formula; space group; method; light transmittance τv of a 10 nm layer [%]
Sc3 Te4; I4/mmm, tetragonal; ML-r2SCAN; 38.3
As2 Cu1 Sn1; I4̄2d, tetragonal; ML-r2SCAN; 50.1
Ba2 Cu1 Ga3 Mg4; P4̄m2, tetragonal; ML-r2SCAN; 35.3
Al12 Ga7 Hf2; P3̄, trigonal; ML-r2SCAN; 10.1
Hf2 P1 Zr1; P4₂/n, tetragonal; ML-r²SCAN+rVV10; 21.3
Ca1 F12 Gd4; I4/mmm, tetragonal; ML-r2SCAN; 93
Hf4Mg5Nb6Ir15; R-3m; ML-r2SCAN; 18.9
SrCu2Mn; R-3m; ML-r2SCAN; 41.8
Al1 Co1 Pt1; Cmcm, orthorhombic; ML-r2SCAN; 26.0
Ni1 Te2 Zn16; R3m, rhombohedral; ML-r2SCAN; 13.2
Cr6 Ge3 Sr2; P6̄2m, hexagonal; ML-r2SCAN; 28.4
Sc1 Si2 Zn1; Pc, monoclinic; ML-r2SCAN; 19.0